# ML estimates for known or invented materials (not first-principles results)

With ML-r2SCAN+rVV10 with HSE06 band edges, we obtain for Al(001)/TiO2-ended cubic perovskite-type SrTiO₃(001) an n-type SBH of 0.05 eV.
With ML-r2SCAN+rVV10 with HSE06 band edges, we obtain for V(110)/scheelite-type BaWO₄(001) an n-type SBH of 1.39 eV.
With ML-r2SCAN+rVV10 with HSE06 band edges, we obtain for Ni(001)/B-type pentoxide-type Ta₂O₅(111) an n-type SBH of 1.11 eV.
With ML-r2SCAN+rVV10 with HSE06 band edges, we obtain for Pt₃Sn(111)/rhombohedral trifluoride-type AlF₃(01−12) an n-type SBH of 2.16 eV.
Calculations on Cu(111)/ZrO₂(210) (polar orthorhombic hafnia type) with ML-r2SCAN+rVV10 with HSE06 band edges yield an n-type SBH of 2.12 eV.
With ML-r2SCAN+rVV10 with HSE06 band edges, we obtain for Mg(0001) on MgCO3(10−14) (calcite structure) an n-type SBH of 1.79 eV.
Calculations on Ir(111)/calcite-type MgCO₃(10−14) with ML-r2SCAN+rVV10 with HSE06 band edges yield an n-type SBH of 3.35 eV.
Calculations on Pb(001)/TiO2-ended cubic perovskite-type SrTiO₃(001) with ML-r2SCAN+rVV10 with HSE06 band edges yield an n-type SBH of 0.30 eV.
With ML-r2SCAN+rVV10 with HSE06 band edges, we obtain for Ir(001)/zircon-type HfSiO₄(100) an n-type SBH of 3.27 eV.
With ML-r2SCAN+rVV10 with HSE06 band edges, we obtain for Os(0001)/zinc blende-type BAs(110) an n-type SBH of 1.45 eV.
Calculations on Ta(110)/lithiophosphate-type Li₃PO₄(110) with ML-r2SCAN+rVV10 with HSE06 band edges yield an n-type SBH of 3.61 eV.
Calculations on Sn(100) on SiC(110) (zinc blende structure) with ML-r2SCAN+rVV10 with HSE06 band edges yield an n-type SBH of 0.51 eV.
Calculations on Pt(001)/β-NaFeO2-type MgSiN₂(100) with ML-r2SCAN+rVV10 with HSE06 band edges yield an n-type SBH of 3.65 eV.
Calculations on Rh(111) on CdF2(110) (fluorite structure) with ML-r2SCAN+rVV10 with HSE06 band edges yield an n-type SBH of 1.06 eV.
With ML-r2SCAN+rVV10 with HSE06 band edges, we obtain for Ta(110)/matlockite-type LaOBr(001) an n-type SBH of 1.22 eV.
With ML-r2SCAN+rVV10 with HSE06 band edges, we obtain for Ni(001)/orthorhombic perovskite-type YAlO₃(100) an n-type SBH of 3.29 eV.